Estimates for ideal, clean interfaces

a Ru (0001) (P6<sub>3</sub>/mmc)/Nb<sub>2</sub>B<sub>3</sub> (111) (Cmcm) stack was studied in ML-estimated r2SCAN+rVV10, where its ideal work of separation equals 4.5 J/m2.
Within ML-estimated r2SCAN+rVV10, a Sr (111)/CaO (110) (rock salt structure) stack (remark: this method failed a lab check: a work of adhesion's change between two substrates) is found to have an ideal work of separation of 1.1 J/m2.